# Neural-network predictions (not simulated directly)

Compound	Space group	Method	Wavelength at the reflectance minimum [nm]
cubic Y3AgI	Pm-3m, #221	ML-r2SCAN	452